Surrogate-model predictions

| crystal | method | remark | work of separation [J/m²] |
|---|---|---|---|
| Fm-3m Ac(100) on Fm-3m VN(100) | surrogate r2SCAN+rVV10 | - | 1.8 |
| Immm RbO(013) on F-43m ZnSe(110) | surrogate r2SCAN+rVV10 | - | 0.2 |
| CaWO4(001) (scheelite structure)/Pt(111) interface | surrogate r2SCAN+rVV10 | this method failed a lab check: a work of adhesion's change between two substrates | 0.6 |
| CuAu(001) on an AlAs(110) substrate | surrogate r2SCAN+rVV10 | this method failed a lab check: work of separation | 1.9 |